Surrogate-model predictions for real and hypothetical materials

Q: What does ML-DFT-r2SCAN give for non-crystalline Fe69Co19B12 (remark: a learned potential made the glass)?
A: The mass per unit volume is 7.69 g/cm³.

Q: What does ML-DFT-r2SCAN give for Hg3AgY4 (R3m)?
A: The E_form is -0.47 eV per atom.

Q: What does ML-r²SCAN+rVV10 give for monolayer arsenene on a NiAl (110) electrode?
A: The energy per unit area to separate the interface into unrelaxed slabs is 1.11 J/m2.

Q: What does ML-DFT-r2SCAN give for a LuW/amorphous HfO2 gate stack (remark: a learned potential made the glass; this method failed a lab check)?
A: The effective work function (EWF) is 3.33 eV.